# Values estimated by a neural network for possibly hypothetical materials (not simulated directly)

Crystal; Symmetry; Case; Theory; Remark; Result
ordered BeTe0.5Se0.5; P3m1, #156; Se antisite on the Be site (SeBe); ML-HSE06; further charges may be stable; transition level above valence band (+1/0) 0.38 eV
ordered KTa0.5Nb0.5O2; Pmma, #51; missing Nb atom (VNb); ML-r2SCAN with HSE06 band edges; further charges may be stable; transition level above valence band (+1/0) 0.38 eV
Hf3P4; Amm2, #38; -; ML-r2SCAN+rVV10; -; predicted band gap 0.00 eV
CaIrCrO4; Pnma; (001) surface; ML-r2SCAN; -; ionization energy 3.79 eV
InZr2SiN5(10-2); P2/c, #13; -; ML-r2SCAN; -; surface energy 1.41 J/m2
ScHf3Zn4; P-4; (001) surface; ML-r2SCAN; -; surface energy 1.82 J/m2
Lu2Ti4O11; C2/c; Mn on Ti's site; ML-HSE06; further charges may be stable; transition level above valence band (+1/0) 0.97 eV
Sc2PtAg; P4/mmm, #123; -; ML-r2SCAN; -; plasma frequency 5.73 eV
amorphous tin-gallium-tellurium-selenium (19 at.% Sn, 10 at.% Ga, 42 at.% Te and 29 at.% Se); -; -; an ML model of a learned potential; -; density 5.33 g/cm³
InGaP2; P-4m2; Ga migration by the interstitial mechanism, charge: 3, path: the easiest; ML-r2SCAN on a learned potential's paths; -; migration barrier 1.11 eV
HgTe; F-43m; O on Te's site; ML-HSE06; further charges may be stable; transition level above valence band (0/-1) 0.40 eV
Hf2InGa2NiIr2; I-4m2; -; ML-r2SCAN+D4; -; formation energy -0.66 eV/atom